Estimated by a model fitted to DFT

Formula, Space group, System, Method, Remark, Result
zinc-blende GaAs, F-43m, Al on Ga's site next to Ga on As's site, surrogate HSE, shallow levels aren't counted, (-/2-) defect level below the bottom of the conduction band 0.48 eV
wurtzite zinc(II) oxide, -, substitutional Ga impurity at the Zn site adjacent to a F interstitial, estimated HSE, shallow levels aren't counted, (+/0) defect level above the top of the valence band 0.03 eV